According to ML-r2SCAN with HSE06 band edges, a lithium vacancy in LiAlGe₂Se₄ [P2₁/c] (under the most favorable growth conditions for the defect) (remark: further charges may be stable) has a formation energy for EF in the middle of the band gap of 0.0 eV.
According to an ML model of the study of a defect (r2SCAN, against HSE06's band edges), a hydrogen interstitial in Zn₄Ga₃Sm₅O₁₆ [R32] (remark: further charges may be stable) has an E_form (mid-gap Fermi level, growth conditions favoring the defect) of 0.6 eV.
According to ML-r2SCAN with HSE06 band edges, a calcium vacancy in Mg₂CaWO₆ [P2₁/c] (under the most favorable growth conditions for the defect) (remark: further charges may be stable) has a formation energy for EF in the middle of the band gap of 1.7 eV.
At the ML-r2SCAN+rVV10 with HSE06 band edges level, nitrogen incorporated on the selenium sublattice in BaSe [Fm3̄m] (under the most favorable growth conditions for the defect) (remark: further charges may be stable) shows a formation energy for EF in the middle of the band gap of 1.8 eV.
According to ML-r2SCAN+rVV10 with HSE06 band edges, V on Zn's site in K4ZnAs2 [R-3m] (in the growth that favours it most) (remark: further charges may be stable) has a formation energy for EF in the middle of the band gap of 1.0 eV.
According to ML-r2SCAN with HSE06 band edges, niobium incorporated on the titanium sublattice in Al₄TiO₈ [C2/m] (under the most favorable growth conditions for the defect) (remark: further charges may be stable) has a formation energy for EF in the middle of the band gap of -0.6 eV.
At the ML-r2SCAN+rVV10 with HSE06 band edges level, a sulfur-on-arsenic antisite defect in In₃AsSeS₇ [P2/m] (under the most favorable growth conditions for the defect) (remark: further charges may be stable) shows a formation energy for EF in the middle of the band gap of 1.0 eV.
At the ML model of the study of a defect (r2SCAN, against HSE06's band edges, with one trapped carrier's self-interaction removed) level, Nb on Ce's site in CeHf3O8 [P1] (remark: further charges may be stable) shows an E_form (mid-gap Fermi level, growth conditions favoring the defect) of -0.2 eV.
According to ML-r2SCAN with HSE06 band edges, fluorine incorporated on the oxygen sublattice in Pb₃GeO₅ [P2₁] (under the most favorable growth conditions for the defect) (remark: further charges may be stable) has a formation energy for EF in the middle of the band gap of 0.0 eV.
At the ML-r2SCAN+rVV10 with HSE06 band edges level, Ho on Na's site in NaTbS2 [R-3m] (in the growth that favours it most) (remark: further charges may be stable) shows a formation energy for EF in the middle of the band gap of -1.9 eV.
According to ML-r2SCAN with HSE06 band edges, a praseodymium self-interstitial in scheelite-type PrVO₄ (under the most favorable growth conditions for the defect) (remark: further charges may be stable) has a formation energy for EF in the middle of the band gap of 3.1 eV.
At the ML-r2SCAN with HSE06 band edges level, a thulium self-interstitial in TmAcO₃ [Pnma] (under the most favorable growth conditions for the defect) (remark: further charges may be stable) shows a formation energy for EF in the middle of the band gap of 2.2 eV.
According to ML-r2SCAN+rVV10 with HSE06 band edges, a beryllium vacancy in AgCuBeGeSe₄ [I4̄] (under the most favorable growth conditions for the defect) (remark: further charges may be stable) has a formation energy for EF in the middle of the band gap of 0.6 eV.
At the ML-r2SCAN with HSE06 band edges level, an oxygen vacancy in La₂TeO₆ [P2₁/c] (under the most favorable growth conditions for the defect) (remark: further charges may be stable) shows a formation energy for EF in the middle of the band gap of 1.4 eV.
At the ML-r2SCAN with HSE06 band edges level, S vacancy in Cu2TaSiSe3S [Cm] (in the growth that favours it most) (remark: further charges may be stable) shows a formation energy for EF in the middle of the band gap of 2.2 eV.
According to an ML model of the study of a defect (r2SCAN, against HSE06's band edges), N on S's site in AgZn3GaS5 [P1] (remark: further charges may be stable) has an E_form (mid-gap Fermi level, growth conditions favoring the defect) of 2.3 eV.